Estimates from a network trained on simulations for known or invented materials (not first-principles results):

* Au1 Cu2 Fe1 (Cm): ML-r2SCAN unscreened plasma frequency 5.65 eV
* Pd1 Rh6 Ru1 (P4/mmm): ML-r2SCAN unscreened plasma frequency 6.69 eV
* Al2 Au1 (Fm-3m): ML-r2SCAN Drude plasma frequency calculated with r2SCAN 7.69 eV
* B2 Ir1 Ti2 (P4/mbm): ML-r2SCAN unscreened plasma frequency 3.82 eV